Estimated by a model fitted to DFT

estimated r2SCAN+rVV10 run on MoSi2 (101)/Pd (001) interface (remark: this method has passed no lab check, and failed one on pairs that react) finished: interfacial work of separation = 4.43 J m-2
estimated r2SCAN+rVV10 run on film of tetragonal FePt (101) on cuprite Cu2O (110) (remark: this method failed a lab check: work of separation) finished: interfacial work of separation = 2.12 J m-2
estimated r2SCAN+rVV10 run on film of cubic LaAlO3 (110) on zinc-blende AgI (110) finished: interfacial work of separation = 0.47 J m-2
estimated r2SCAN+rVV10 run on film of hexagonal Hf (10-10) on body-centered cubic W (110) finished: interfacial work of separation = 5.17 J m-2
estimated r2SCAN+rVV10 run on B-terminated ScB2 (0001)/Pt3Sn (111) interface (remark: this method has passed no lab check, and failed one on pairs that react) finished: interfacial work of separation = 3.67 J m-2
estimated r2SCAN+rVV10 run on film of β-Li3Sb (110) on rhombohedral RbLaSe2 (10-14) finished: interfacial work of separation = 0.74 J m-2
estimated r2SCAN+rVV10 run on film of tetragonal CaO2 (001) on orthorhombic CaBr2 (110) finished: interfacial work of separation = 0.23 J m-2
estimated r2SCAN+rVV10 run on P63/mmc Co(0001) on C2/m Gd3BiO3(001) (remark: this method failed a lab check: work of separation) finished: interfacial work of separation = 1.6 J m-2
estimated r2SCAN+rVV10 run on Pm-3m ScPt3(100) on Fd-3m YPt2(110) finished: interfacial work of separation = 3.54 J m-2
estimated r2SCAN+rVV10 run on film of tetragonal Mn2Au (001) on trigonal Pr2O2Se (01-11) (remark: this method failed a lab check: work of separation) finished: interfacial work of separation = 1.39 J m-2
estimated r2SCAN+rVV10 run on F-43m SiC(110) on Fdd2 PtF4(110) finished: interfacial work of separation = 2.64 J m-2
estimated r2SCAN+rVV10 run on film of orthorhombic KO (010) on cubic Mg2Si (110) finished: interfacial work of separation = 0.36 J m-2
estimated r2SCAN+rVV10 run on film of cubic CaTe (100) on tetragonal Ca4As2O (001) finished: interfacial work of separation = 1.06 J m-2
estimated r2SCAN+rVV10 run on film of kesterite-type Cu2ZnGeTe4 (001) on cubic SrS (100) finished: interfacial work of separation = 0.7 J m-2
estimated r2SCAN+rVV10 run on film of cubic YMg (110) on hexagonal LaZn5 (0001) finished: interfacial work of separation = 2.59 J m-2
estimated r2SCAN+rVV10 run on P63/mmc WS2(0001) on R-3m KSmS2(0001) finished: interfacial work of separation = 0.23 J m-2
estimated r2SCAN+rVV10 run on film of orthorhombic Y4C5 (110) on trigonal Sb2Te (0001) finished: interfacial work of separation = 1.01 J m-2
estimated r2SCAN+rVV10 run on film of cubic YZn (110) on rhombohedral ZnTiO3 (0001) (remark: this method failed a lab check: work of separation) finished: interfacial work of separation = 2.47 J m-2
estimated r2SCAN+rVV10 run on film of cubic LiZn (111) on orthorhombic Cu2SnTe3 (101) finished: interfacial work of separation = 1.37 J m-2
estimated r2SCAN+rVV10 run on film of cubic Co2MnGa (111) on 3C-Ag (110) finished: interfacial work of separation = 2.83 J m-2
estimated r2SCAN+rVV10 run on film of cubic MgAu (111) on tetragonal Ti4O5 (100) finished: interfacial work of separation = 2.04 J m-2
estimated r2SCAN+rVV10 run on Im-3m V(100) on P63/mmc Mg(10-10) finished: interfacial work of separation = 2.26 J m-2
estimated r2SCAN+rVV10 run on film of orthorhombic Ta5B6 (010) on hexagonal Hf (10-11) finished: interfacial work of separation = 5.37 J m-2
estimated r2SCAN+rVV10 run on WO2 (100)/Li (110) interface (remark: this method has passed no lab check, and failed one on pairs that react) finished: interfacial work of separation = 1.88 J m-2
estimated r2SCAN+rVV10 run on film of cubic LaPb3 (100) on bct In (001) finished: interfacial work of separation = 1.21 J m-2
estimated r2SCAN+rVV10 run on P6/mmm YB2(11-20) on I4/mmm Y2BiO2(103) finished: interfacial work of separation = 1.69 J m-2
estimated r2SCAN+rVV10 run on film of bcc Cs (110) on face-centered cubic Th (100) finished: interfacial work of separation = 0.46 J m-2
estimated r2SCAN+rVV10 run on Pnma IrGe(011) on P63/mmc Nb2GaC(0001) finished: interfacial work of separation = 4.24 J m-2
estimated r2SCAN+rVV10 run on F-43m GaP(111)B on Fm-3m Li2Te(111) finished: interfacial work of separation = 0.68 J m-2
estimated r2SCAN+rVV10 run on film of B35 CoSn (10-10) on body-centered cubic W (110) finished: interfacial work of separation = 4.09 J m-2
estimated r2SCAN+rVV10 run on Pm-3m ScRh3(110) on F-43m ZnSe(110) (remark: this method failed a lab check: work of separation) finished: interfacial work of separation = 2.26 J m-2
estimated r2SCAN+rVV10 run on CdF2 (110)/Al (111) interface (remark: this method failed a lab check: a work of adhesion's change between two substrates) finished: interfacial work of separation = 1.43 J m-2